Machine-learning estimates, not calculations

anti-CdI2-type Nb2C (0001)/Li (110) interface by ML-r2SCAN+rVV10 (remark: this method has passed no lab check, and failed one on pairs that react) → interfacial work of separation 2.3 J/m^2
Hf (10-10) [P6_3/mmc]/Ti2N (111) [P4_2/mnm] junction by ML-r2SCAN+rVV10 → interfacial work of separation 4.2 J/m^2
Cu3Au (110) [Pm-3m]/SiTe2 (0001) [P-3m1] junction by ML-r2SCAN+rVV10 → interfacial work of separation 1.5 J/m^2
Pnma FeB(210) on Cmcm TiSi2(010) by ML-r2SCAN+rVV10 → interfacial work of separation 3.6 J/m^2
NdSe2 (100) [P2_1/c]/PrOCl (001) [P4/nmm] junction by ML-r2SCAN+rVV10 → interfacial work of separation 0.8 J/m^2
NbP (001) [I4_1md]/YSe (100) [Fm-3m] junction by ML-r2SCAN+rVV10 → interfacial work of separation 2.2 J/m^2
P63/mcm Y5Si3(10-10) on Fm-3m Cu(110) by ML-r2SCAN+rVV10 → interfacial work of separation 3.1 J/m^2
NaCl (100) [Fm-3m]/SrHCl (001) [P4/nmm] junction by ML-r2SCAN+rVV10 → interfacial work of separation 0.5 J/m^2
Mo5Si3 (101) [I4/mcm]/Pt3Ge (101) [I4/mcm] junction by ML-r2SCAN+rVV10 → interfacial work of separation 3.8 J/m^2
Pm-3m FeNi3(100) on Fd-3m Bi2Ir2O7(100) by ML-r2SCAN+rVV10 → interfacial work of separation 2.5 J/m^2
MgAl2O4 (100) [Fd-3m]/Co3O4 (100) [Fd-3m] junction by ML-r2SCAN+rVV10 → interfacial work of separation 5 J/m^2
P-6m2 NbN(10-10) on R3c LiTaO3(11-20) by ML-r2SCAN+rVV10 (remark: this method failed a lab check: work of separation) → interfacial work of separation 1.9 J/m^2